Surrogate-model predictions

With surrogate HSE06, we obtain for a nearest-neighbor pair of a F_P substitution and a Cd_Ga substitution in zinc-blende GaP [F-43m] an energy gain upon Cd_Ga(-1) + F_P(0) → Cd_Ga–F_P(-1) of 0.79 eV.

With surrogate HSE06, we obtain for interstitial Ag [+1] in C (diamond-cubic) a migration barrier of 2.54 eV.

Calculations on the N_i-O_i complex in zinc-blende ZnSe with surrogate HSE06 (remark: shallow levels aren't counted) yield an energy of the +1/0 transition below the conduction band bottom of 1.6 eV.

Calculations on the nearest-neighbour pair of F at a site normally held by Te and substitutional Nb on the Cd site in zinc-blende CdTe with surrogate HSE06 (remark: shallow levels aren't counted) yield an energy of the +1/0 transition below the conduction band bottom of 0.31 eV.

With estimated HSE06, we obtain for the B_Ga-Li_Ga complex in CuAu-I ordered InGaAs2 [P-4m2] (an ordered alloy) a binding energy (attraction positive) for B_Ga(0) + Li_Ga(-1) → B_Ga–Li_Ga(-1) of 0.14 eV.

With ML-predicted HSE06, we obtain for P on Ga's site next to Zn on Ga's site in InGaZnO4 [P2/m] (an ordered alloy) (remark: shallow levels aren't counted) a location of ε(+2/+1) above the valence band edge of 0.01 eV.

With ML-predicted HSE06, we obtain for As on O's site next to interstitial H in α-Al2O3 (remark: shallow levels aren't counted) a thermodynamic charge transition level (+4/+2) from the valence band of 1.21 eV.

Calculations on K substituting for Ga paired with an extra, interstitial O atom in beta-Ga2O3 [C2/m] with ML-HSE06 yield a pair binding energy at total charge -4 of -0.39 eV.

Calculations on Na on the Hf site beside Lu on the Hf site in ferroelectric orthorhombic HfO2 with ML-HSE06 yield a binding energy for Lu_Hf(0) + Na_Hf(+1) → Lu_Hf–Na_Hf(+1) of 0.69 eV.

Calculations on As_O–V_O pair [-1] in In2O3 (bixbyite) with surrogate HSE06 yield a rate-limiting migration barrier of 2.96 eV.

With ML-estimated HSE06, we obtain for the Sr_Si-Cu_i pair in Si2N2O [Cmc21] (remark: shallow levels aren't counted) a location of ε(+2/+1) above the valence band edge of 0.08 eV.

Calculations on vacancy-mediated Sb diffusion in ZrO2 [P21/c] (monoclinic, on Zr's site, paired with a vacancy of Zr, charge -3) with ML-r2SCAN yield an activation energy for migration of 2.79 eV.

Calculations on the 1NN complex of substitutional Si on the Ge site with the Be_Ge substitutional defect in α-quartz GeO2 with ML-estimated HSE06 yield a binding energy when E_F lies at mid-gap of 0.14 eV.

Calculations on a complex of a single Mn interstitial and Be occupying one La site at nearest-neighbour separation in rhombohedral LaAlO3 with ML-HSE06 (remark: shallow levels aren't counted) yield a E(+4/+3) − E_VBM of 0.06 eV.

With estimated r2SCAN, we obtain for vacancy-assisted B on Ti sites (with V_Ti) in TiN (rock-salt) an energy barrier for diffusion (excluding formation) of 2.96 eV.

With estimated HSE06, we obtain for La_B–V_B pair in charge state -3 in BN [F-43m] (zinc-blende) an activation energy for migration of 4.04 eV.

Calculations on the first-neighbour pair formed by Si on the Ga sublattice and In occupying one Ga site in ZB GaAs with ML-HSE06 yield a binding energy (positive if they attract) (In_Ga(0) + Si_Ga(+1) → In_Ga–Si_Ga(+1)) of 0.02 eV.

With estimated r2SCAN, we obtain for the 0 state of Cr interstitial in Ge [Fd-3m] (diamond-cubic) an energy barrier for diffusion (excluding formation) of 0.52 eV.

With estimated HSE06, we obtain for Si on Mo's site next to interstitial F in 2H-MoS2 [P63/mmc] (remark: shallow levels aren't counted) a -2/-3 level relative to the VBM of 1.24 eV.

Calculations on Zr occupying one Si site with a single S atom replacing N as its nearest neighbour in β-Si3N4 with estimated HSE06 (remark: shallow levels aren't counted) yield a E(0/-1) − E_VBM of 4.37 eV.

Calculations on Sr substituting for Ga paired with the O_N substitutional defect at nearest-neighbour distance in wurtzite GaN with ML-predicted HSE06 yield a neutral binding energy of 3.82 eV.

Calculations on the nearest-neighbour pair of substitutional Si on the O site and Sn at an interstitial site in litharge-type SnO with ML-HSE06 yield a binding energy for all-neutral constituents of 1.04 eV.

With surrogate HSE06, we obtain for Ag at a site normally held by Zn next to interstitial Cr in wurtzite ZnO a E_B (neutral) of 2.34 eV.

With ML-HSE06, we obtain for Nb replacing a Si atom beside Mg replacing a Si atom in α-quartz SiO2 (remark: shallow levels aren't counted) a ε(-1/-2) referenced to the valence band edge of 6.7 eV.

With ML-predicted r2SCAN, we obtain for interstitial He in fcc Pt a migration barrier of 0.64 eV.

With estimated HSE06, we obtain for a nearest-neighbor pair of the F vacancy and O on the F site in fluorite CaF2 a binding energy (positive if they attract) (O_F(-1) + v_F(-1) → O_F–v_F(-2)) of -0.55 eV.

Calculations on the Al_Ti-Lu_Ti complex in rutile TiO2 with estimated HSE06 yield a binding energy (positive if they attract) (Fermi level at mid-gap) of -0.02 eV.

Calculations on substitutional Zn on the Ta sublattice diffusing with a Ta vacancy in TaC [Fm-3m] (rock-salt) with surrogate r2SCAN yield a rate-limiting migration barrier of 4.35 eV.

With estimated HSE06, we obtain for the Be_i defect with substitutional W on the Zn site as its nearest neighbour in sphalerite ZnTe (remark: shallow levels aren't counted) a E(+2/+1) − E_VBM of 1.25 eV.

With ML-estimated HSE06, we obtain for a vacancy of S next to interstitial Cu in zinc-blende ZnS [F-43m] a binding energy in the neutral charge state of 1.71 eV.

With ML-predicted HSE06, we obtain for the nearest-neighbour configuration of the Ta-on-Hf substitution and Lu occupying one Zr site in HfZrO4 [Pc] (an ordered alloy) a binding energy (positive if they attract) (Lu_Zr(-1) + Ta_Hf(-3) → Lu_Zr–Ta_Hf(-4)) of -0.24 eV.

With surrogate HSE06, we obtain for the 1NN complex of Pt occupying one C site with a single C vacancy in 4H-SiC (remark: shallow levels aren't counted) a E(0/-1) − E_VBM of 2.22 eV.